{"compound": "Y₂Te₂S", "space_group": "Pnma", "system": "neutral sulfur vacancy, S-rich", "method": "ML-r2SCAN+rVV10", "formation energy [eV]": 4.2}
{"compound": "Ca4Zn13Ga2Cu5", "space_group": "C2/m", "system": "neutral Zn vacancy, Zn-rich", "method": "ML-r2SCAN", "formation energy [eV]": 0.7}
{"compound": "Ga-Pt-Rh compound GaPtRh₂", "space_group": "P2₁/m", "system": "neutral rhodium vacancy, Rh-rich", "method": "ML-r2SCAN", "formation energy [eV]": 1.0}
{"compound": "Ir-Fe compound IrFe₂", "space_group": "Fm3̄m", "system": "neutral iridium vacancy, Ir-rich", "method": "ML-r2SCAN", "formation energy [eV]": 1.9}
{"compound": "tungsten sulfide (W₁₉S₃₆)", "space_group": "R3", "system": "neutral sulfur vacancy, S-rich", "method": "ML-r2SCAN+rVV10", "formation energy [eV]": 3.0}
{"compound": "LiTa3O8", "space_group": "P21/c", "system": "neutral O vacancy, O-rich", "method": "ML-r2SCAN", "formation energy [eV]": 6.1}
{"compound": "inverse perovskite Eu₃PbO", "system": "neutral lead vacancy, Pb-rich", "method": "ML-r2SCAN", "formation energy [eV]": 3.1}
{"compound": "yttrium silver mercury antimonide (Y₁₅Ag₂Hg₂Sb)", "space_group": "P4₂/m", "system": "neutral yttrium vacancy, Y-rich", "method": "ML-r2SCAN+rVV10", "formation energy [eV]": 1.4}
{"compound": "Dy-Rh-Pb compound Dy₂Rh₂Pb", "space_group": "P4/mbm", "system": "neutral lead vacancy, Pb-rich", "method": "ML-r2SCAN", "formation energy [eV]": 2.2}
{"compound": "lanthanum gadolinium gallium oxide (La₃GdGa₄O₁₂)", "space_group": "Pm", "system": "neutral oxygen vacancy, O-rich", "method": "ML-r2SCAN", "formation energy [eV]": 5.6}
{"compound": "Ru-Cu-Sn compound Ru₂CuSn", "space_group": "P6₃/mmc", "system": "neutral tin vacancy, Sn-rich", "method": "ML-r2SCAN", "formation energy [eV]": 2.2}
{"compound": "Pa₃(P₂O₇)₂", "space_group": "P1̄", "system": "neutral protactinium vacancy, Pa-rich", "method": "ML-r2SCAN+U", "formation energy [eV]": 3.3}
{"compound": "Ca6Cu6BiSbP4", "space_group": "P-6", "system": "neutral Bi vacancy, Bi-rich", "method": "ML-r2SCAN+rVV10", "formation energy [eV]": 2.1}
{"compound": "titanium aluminum nitride (Ti₄AlN₂)", "space_group": "Cmcm", "system": "neutral nitrogen vacancy, N-rich", "method": "ML-r2SCAN", "formation energy [eV]": 4.4}
{"compound": "CuAlTe2", "space_group": "Amm2", "system": "neutral Cu vacancy, Cu-rich", "method": "ML-r2SCAN+rVV10", "formation energy [eV]": 0.0}
{"compound": "lithium thorium bismuth sulfide (Li₄Th₂Bi₂S₃)", "space_group": "P1", "system": "neutral sulfur vacancy, S-rich", "method": "ML-r2SCAN+D4", "formation energy [eV]": 5.0}
{"compound": "vanadium gallium boride (V₅GaB₂)", "space_group": "I4/mcm", "system": "neutral gallium vacancy, Ga-rich", "method": "ML-r2SCAN", "formation energy [eV]": 3.7}
{"compound": "strontium iridium selenide (SrIrSe₃)", "space_group": "Pnma", "system": "neutral selenium vacancy, Se-rich", "method": "ML-r2SCAN", "formation energy [eV]": 1.8}
{"compound": "Cr-V-Al compound Cr₂VAl", "space_group": "Fm3̄m", "system": "neutral aluminum vacancy, Al-rich", "method": "ML-r2SCAN", "formation energy [eV]": 3.3}
{"compound": "strontium aluminum nitride (Sr₃Al₂N₄)", "space_group": "Pnna", "system": "neutral nitrogen vacancy, N-rich", "method": "ML-r2SCAN", "formation energy [eV]": 4.1}
{"compound": "Gd₃Ni₂Si₂N₃", "space_group": "I4/mmm", "system": "neutral nitrogen vacancy, N-rich", "method": "ML-r2SCAN", "formation energy [eV]": 3.1}
{"compound": "hafnium titanium niobium oxide (Hf₂TiNb₄O₅)", "space_group": "P1̄", "system": "neutral oxygen vacancy, O-rich", "method": "ML-r2SCAN", "formation energy [eV]": 5.5}
{"compound": "SrMg₂(P₂O₇)₂", "space_group": "P1̄", "system": "neutral oxygen vacancy, O-rich", "method": "ML-r2SCAN+U", "formation energy [eV]": 1.9}
{"compound": "C₂₆H₂₀N₂O₈", "space_group": "P1̄", "system": "neutral carbon vacancy, C-rich", "method": "ML-r2SCAN", "formation energy [eV]": 0.3}
{"compound": "Be2CdZnS4", "space_group": "I-42m", "system": "neutral Be vacancy, Be-rich", "method": "ML-r2SCAN", "formation energy [eV]": 4.9}
{"compound": "zinc tin telluride (Zn₂₆SnTe₂₇)", "space_group": "Cm", "system": "neutral tellurium vacancy, Te-rich", "method": "ML-r2SCAN+rVV10", "formation energy [eV]": 2.9}
{"compound": "Hf6Th3Nb3Ge", "space_group": "R-3m", "system": "neutral Hf vacancy, Hf-rich", "method": "ML-r2SCAN", "formation energy [eV]": 1.8}
{"compound": "FrTa(PO4)2", "space_group": "C2/m", "system": "neutral O vacancy, O-rich", "method": "ML-r2SCAN", "formation energy [eV]": 4.3}
{"compound": "SiO₂ (silicon(IV) oxide)", "space_group": "P4₂/mnm", "system": "neutral oxygen vacancy, O-rich", "method": "ML-r2SCANh", "formation energy [eV]": 7.1}
{"compound": "calcium zinc yttrium oxide (CaZn₄Y₁₀O₂₀)", "space_group": "R3m", "system": "neutral oxygen vacancy, O-rich", "method": "ML-r2SCAN", "formation energy [eV]": 5.2}
{"compound": "La₂Gd₆CuNi₃O₁₆", "space_group": "Pmn2₁", "system": "neutral gadolinium vacancy, Gd-rich", "method": "ML-r2SCAN", "formation energy [eV]": 10.3}
{"compound": "cadmium aluminum tantalum oxide (Cd₄AlTaO₈)", "space_group": "C2/c", "system": "neutral aluminum vacancy, Al-rich", "method": "ML-r2SCAN", "formation energy [eV]": 12.1}